Values estimated by a neural network for known or invented materials (not simulated directly).

Q: What does ML-r²SCAN+rVV10 give for PbS (100) (Fm-3m) with a ScAl$_{3}$ (100) (Pm-3m) overlayer (remark: this method failed a lab check)?
A: The work of separation is 1.29 J/m².

Q: What does ML-r²SCAN+rVV10 give for Te$_{7}$H$_{4}$O$_{2}$F$_{2}$ [P-1, triclinic]?
A: The hole mass is 0.85 m_e.

Q: What does ML-r²SCAN+rVV10 give for PtAs$_{2}$ (100) (Pa-3) with a TiAlN$_{2}$ (001) (P4/mmm) [rock salt (100)] overlayer (remark: this method failed a lab check)?
A: The work of separation is 1.98 J/m².

Q: What does ML-HSE06 give for chalcopyrite BeGeN$_{2}$?
A: The predicted band gap is 4.56 eV.

Task: estimate the ML-r²SCAN+rVV10 result for the Ir (110)/monolayer HfSe$_{2}$ contact.
Answer: unrelaxed work of separation 1.63 J/m²

Task: estimate the ML-r²SCAN+rVV10 result for a (101)-oriented surface of C$_{14}$H$_{28}$N$_{2}$O$_{8}$ [P-1, triclinic].
Answer: ionization energy 5.94 eV

Task: estimate the ML-r2SCAN result for zirconium-nickel glass (61 at.% Zr and 39 at.% Ni) (remark: a learned potential made the glass; the modulus is about 15% above a fully relaxed glass's).
Answer: Young's modulus 77 GPa

Q: What does an ML model of a dielectric-dependent hybrid + spin-orbit coupling give for KNbO3/PbZr0.25Sn0.75O3 on PrScO3(001) (remark: this method failed a lab check)?
A: The hole barrier from the first layer into the second is -0.42 eV.

Task: estimate the ML-r2SCAN result for amorphous magnesium-gallium-germanium-arsenic (45 at.% Mg, 13 at.% Ga, 15 at.% Ge and 27 at.% As) (remark: a learned potential made the glass).
Answer: static dielectric constant 16.3

Task: estimate the ML-r2SCAN result for the hafnium sulfide Hf$_{4}$S [Fm-3m, cubic].
Answer: phonon-limited resistivity at 300 K 67 μΩ cm

Q: What does ML-r2SCAN give for Li2MgF4 [P4122]?
A: The electronic permittivity is 1.93.

Task: estimate the ML-r2SCAN result for ZrAl2 [C2/m].
Answer: phonon-limited resistivity at 300 K 22.7 μΩ cm

Task: estimate the ML model of a dielectric-dependent hybrid + spin-orbit coupling result for the PbTiO$_{3}$/KNbO$_{3}$ heterojunction on a (001) LSAT substrate (remark: this method failed a lab check).
Answer: hole barrier from the first layer into the second 1.27 eV

Task: estimate the ML model of a dielectric-dependent hybrid + spin-orbit coupling result for the La$_{0.5}$Bi$_{0.5}$Al$_{0.75}$Sc$_{0.25}$O$_{3}$/La$_{0.5}$Bi$_{0.5}$AlO$_{3}$ heterojunction on a (001) LaAl$_{0.5}$Ga$_{0.5}$O$_{3}$ substrate (remark: this method failed a lab check).
Answer: hole barrier from the first layer into the second 0.18 eV

Q: What does ML-r2SCAN give for TlNi26Ge6P4 [C2/m]?
A: The energy of formation is -0.30 eV/atom.

Q: What does ML-r²SCAN+rVV10 give for Se$_{10}$H$_{14}$O$_{3}$Rh$_{2}$ [P2$_{1}$, monoclinic]?
A: The hole mass is 4.4 m_e.